Surrogate-model predictions

We ran estimated r2SCAN+rVV10 on RuB2(001) grown on Ta2N(10-10) and found that its work of separation is 4 J/m².